Predictions of a model fitted to DFT for known or invented materials.

According to ML-r2SCAN meta-GGA, Ag2FeMg12Zn4 (C2/m) has a plasma energy of 3.97 eV.

At the ML-r2SCAN meta-GGA level, BaMgIrO6 (P312) shows a B_0 of 83 GPa.

At the ML-r2SCAN+rVV10 level, the (013) surface of Zr6ON2 (Pnnm) shows a work function φ of 3.19 eV.

According to ML-r2SCAN meta-GGA, a (110)-oriented surface of HRh2Zn2 (Cmce) has a work function φ of 4.52 eV.

According to ML-r2SCAN+rVV10, glassy zinc-sulfur (24 at.% Zn and 76 at.% S) (remark: a learned potential made the glass) has a modulus of elasticity in tension of 20.9 GPa.

At the ML model of a dielectric-dependent hybrid + SOC level, BiScO3/Sr0.5Pb0.5HfO3 on BiScO3(001) (remark: this method failed a lab check) shows a CBO (Sr0.5Pb0.5HfO3 relative to BiScO3) of 0.66 eV.

At the ML-r2SCAN+rVV10 with HSE06 band edges level, the monoclinic Pd5B2(201)/cubic ZnAl2O4(100) interface, fit 3 (remark: this method failed a lab check) shows an electron injection barrier of 2.62 eV.

According to ML-r2SCAN meta-GGA, amorphous Ni37Ge28Na28Fe7 (remark: a learned potential made the glass) has a mass density ρ_m of 5.17 g/cm³.

At the ML-r2SCAN+rVV10 with HSE06 band edges level, the hexagonal SrAg5(10-10)/orthorhombic Si2N2O(100) interface (remark: this method failed a lab check) shows an electron injection barrier of 3.52 eV.

At the ML-r2SCAN meta-GGA level, S2SnSr (Pmn2_1) shows an ε_∞ (r2SCAN) of 9.2.

According to ML-HSE06 hybrid DFT, the Se_i defect in BeMgSe5Zn3 (P3m1) (remark: further charges may be stable) has a trap level E_t − E_v (+/0) of 0.39 eV.

According to ML-r2SCAN meta-GGA, CaGeO12Se3 (R3c) (for T = 300 K) has an isotopically pure lattice thermal conductivity of 1.44 W m-1 K-1.